Please note that all values here are machine-learned estimates of the indicated method's results, not actual calculations or measurements. Some random noise has been added.

Note that the surrogate HSE06 defect binding energy (pair and separate parts all uncharged, positive means bound) for tetragonal SrTiO3 containing one Mo atom in place of a host Sr atom and substitutional As on the Ti site as nearest neighbours is 0.2 eV.
The neutral-pair binding energy that surrogate HSE06 assigns to the Bi_As substitutional defect and interstitial Hf in adjacent positions in the In0.5Ga0.5As, with In and Ga in alternate (001) planes (the real alloy is mostly random) lattice is 0.00 eV.
The table lists the surrogate HSE06 pair stabilization energy (energy saved by combining two neutral defects into a neutral complex) for a complex of one P atom in place of a host Sr atom and an interstitial Nb atom at nearest-neighbour separation in tetragonal SrTiO3 as about 3.3 eV.
For Hf occupying one La site with the Mn_La substitutional defect as its nearest neighbour in hexagonal La2O3, surrogate HSE06 gives the neutral-pair binding energy (positive when the pair is more stable than its separate neutral parts) as 0.7 eV.
Within surrogate HSE06, the pair binding energy (neutral charge states, negative if unbound) for a single Bi atom replacing Te and the Pt-on-Zn substitution on neighbouring sites in zinc-blende ZnTe comes to 2.0 eV.
Note that the surrogate HSE06 neutral-pair binding energy for the centre in GeO2 (P3121) resulting from the capture of interstitial Fe by an empty Ge lattice site is 9.9 eV.
Surrogate HSE06 | the first-neighbour pair formed by substitutional Ag on the N site and a single Co interstitial in Si2N2O (remark: all defects neutral) | pairwise binding energy | 5.32 eV
Surrogate HSE06 pair stabilization energy (energy saved by combining two neutral defects into a neutral complex) for the nearest-neighbour configuration of P substituting for O and the La monovacancy in rhombohedral LaAlO3: 3.29 eV.
